Estimates, from a fitted model

# ML-estimated elastic constant C11 [GPa]; ML-estimated volume per atom [Å³]; ML-estimated highest optical phonon frequency [meV]; ML-estimated Debye temperature [K]
Rh0.6Fe0.4 is 272 13.42 30.3 391
Mn2.43Fe0.47Ca0.1152Sr0.0048Al1.98Si3O12 is 307 9.83 125 727
Er4CrGa12 is 144 18.20 31.2 309
Yb3Eu4As3O18 is 214 13.33 105 369
MnCr2Se4 [Fd-3m] is 95 21.3 35.1 256
CeSi6 is 162 18.79 59.7 448
Rb2PtBr6 is 20.5 31.6 29.5 124
Ta0.7W0.3 [Im-3m] is 325 17.34 24.1 281
La0.2Zr0.8C0.96 [Fm-3m] is 365 14.50 76.3 579
KCaF3 is 111 16.75 46.6 419
La1.88Nd0.12C3.025 is 151 17.10 154 347
Fe0.11Ni0.89 [Fm-3m] is 252 11.03 37.3 457
TiPtF6 is 39.2 13.55 79.9 257
NaI0.8Cl0.2 is 31.7 31.7 18.9 179
Ta0.9W0.1 is 293 17.85 22.3 267
Sn0.4425Ti0.4425Cr0.112O0.0018 is 186 18.72 40.5 335
CsZnF3 is 81 17.15 51.4 272
Pt(WO4)2 is 178 13.20 121 317
MnCrNi is 185 12.48 36.7 415
Ca(HS)2 is 48.0 18.38 359 283
Fe2.72Co0.28O4 is 279 10.31 81.4 539
Ag0.92Au0.08 [Fm-3m] is 135 17.00 21.1 222
Ni0.49Cr0.51 is 315 11.46 32.3 521
Mo3Sb2.2Te4.8 is 126 24.8 34.5 212
Hf0.14Ti0.86 is 162 18.24 27.8 340
CuSi is 182 14.02 47.5 431
Mo0.99Co0.01 is 461 15.48 32.2 453
CsMgF3 is 84 16.58 57.0 324
Li3AgBi2 is 60 21.1 38.2 186
V(WO4)2 is 146 15.33 131 320
Ca2Dy4Sn5O18 is 291 12.73 93.3 492
Cr0.83Ni0.17 [Fm-3m] is 285 12.00 38.8 536